Surrogate-model predictions

We ran ML-predicted r2SCAN+rVV10 on a MgRh₂O₄(100)/ZnTe(100) stack and found that its separation work is 2.35 J/m2.